Surrogate-model predictions for materials that may not exist (not simulated directly):

O7H3N4I [P21]; ML-r2SCAN with spin–orbit coupling; band gap E_g including spin-orbit coupling (r2SCAN): 3.04 eV
Rb4Sb3As3O16 [Pca21]; ML-r2SCAN+U; bulk modulus under hydrostatic loading: 45 GPa
ScInO3 [R3c], interstitial H; ML-r2SCAN, against HSE06's band edges; ionisation energy of the defect's deepest level with respect to the closer band edge: 0.471 eV
Sc12ZnO3 [P4/mmm]; ML-r²SCAN; atomization energy per atom with SOC: 4.79 eV atom⁻¹
O-terminated PtCoO2 (01−11) (delafossite structure)–NiAl (110) interface; ML-r2SCAN+rVV10 (remark: this method failed a lab check); interfacial work of adhesion (bounded above by 2γ of the metal): 2.48 J/m²
silicon yttrium oxynitride glass (Y/(Si+Y) = 0.38, N/(N+O) = 0.6); ML-r2SCAN+rVV10 (remark: a learned potential made the glass); average bond length: 2.038 angstrom
TcAu4 [Cm]; ML-r²SCAN; C66: 32.4 GPa
Mg2Rh3CuGe4 [P-4m2]; ML-r²SCAN; R at λ = 550 nm: 57.2 %
CoPtGe4 [P4/mmm]; ML-r²SCAN; phonon band centre: 158 1/cm
Sr6Co2N [P21/c]; ML-r²SCAN; highest plasma frequency ω_p in any direction: 1.43 eV
Sr2ScGaO5 [Imma]; ML-r2SCAN shifted to the HSE06 gap; birefringence Δn at 589 nm: 0.032
Ag3Sn2Si3P6 [I-43m], selenium atom occupying a phosphorus lattice site, growth conditions most conducive to defect formation; ML-r2SCAN with HSE06 band edges (remark: further charges may be stable); formation energy (charge +1, Fermi level at VBM): 0.99 eV
Fe3Pt4Cu2 [C2/m]; ML-r²SCAN; ρλ product along the least favorable axis: 16.4 ×10⁻¹⁶ Ω m²
Rb4Ni2PbTe [Amm2]; ML-r2SCAN shifted to the HSE06 gap; linear absorption coefficient (direct transitions, 589 nm): 20.5 per μm
SmLiGa [P-62m]; ML-r²SCAN; resistivity–mean free path product along the best axis: 17.3 ×10⁻¹⁶ Ω m²
Ca2MgAg3Zn4 [P-1]; ML-r²SCAN; Im ε_inter at ħω = 2 eV: 8.2
Nd3Mn2S6Br [F-43m]; ML-r²SCAN (remark: 4f moments left out); maximum magnetic moment on an individual atom: 4.3 μ_B
Na3Pu(BO3)2 [P-1]; ML-r²SCAN; effective hole mass for density of states calculations: 21.7 m0
HfTiInN [P-3m1]; ML-r2SCAN+rVV10; minimum plasma energy ħω_p: 2.28 eV
BaEu2V2O8 [R-3m]; ML-r²SCAN; lattice contribution to the permittivity ε_latt: 13.8
IrZn4 [I4/m]; ML-r²SCAN; lightness in the CIE L*a*b* color space: 78.5
SrZn3 [Pmmn]; ML-r²SCAN; atomization energy per atom: 1.79 eV atom⁻¹
LaYRh2 [P4/mmm]; ML-r²SCAN; transverse acoustic velocity: 1.62 km s⁻¹
Mg2NiMnS4 [P4/mmm]; ML-r2SCAN+U; maximum magnetic moment on an individual atom: 4.3 μ_B